ML-r²SCAN predicts that the (100) surface of SrIrPdGaSn in P4/nmm has an electron work function of 3.77 eV.

ML-HSE06 gives a vacant Eu site in KEuIrH6 (potassium europium iridium hydride) in F-43m (remark: further charges may be stable) a transition level ε(0/-1) measured from the VBM of 1.26 eV.

ML-r²SCAN+rVV10 with HSE06 band edges gives Fm-3m MgO(100) on P-4m2 AlInAs2(100) [zincblende (110)] a hole barrier from MgO into AlInAs2 of -2.65 eV.

ML-r²SCAN gives intermetallic BaMg6In2 in P4/mmm a free-carrier plasma frequency of 4.95 eV.

ML-HSE06 gives Ba2 Ho3 S10 Sn1 Tl3 in C2/m an electronic contribution to the dielectric constant of 6.16.

ML-rev-vdW-DF2 predicts that Bi1 F9 Mg1 Si1 in R3c has an enthalpy of formation of -3.10 eV atom⁻¹.

ML-r²SCAN+rVV10 gives amorphous SnHfOx (Sn:Hf = 93:7) (remark: a learned potential made the glass) a gravimetric density of 6.76 g/cm3.

ML-r²SCAN+rVV10 gives In1 S1 Se2 Zr1 in P-3m1 (calculated at 300 K) an isotopically pure κph of 5.7 W m⁻¹ K⁻¹.

ML-r²SCAN+rVV10 predicts that a-InLuMgON (36.9 at.% In, 8.7 at.% Lu, 2.9 at.% Mg, 11.8 at.% O and 39.6 at.% N) (remark: a learned potential made the glass) has a modulus of elasticity of 102 GPa.

ML-r²SCAN+rVV10 predicts that Zn7(CN2)6(OH)F in Imm2 has an effective hole mass of 2.68 mₑ.

ML-r²SCAN and r²SCAN+rVV10 predicts that Cd4 S2 Se1 Te1 in I-42m has an electronic contribution to the dielectric constant of 6.35.

ML-r²SCAN with HSE06 band edges gives VNi2/ZnO(0001) (remark: this method failed a lab check) an electron barrier height of -0.75 eV.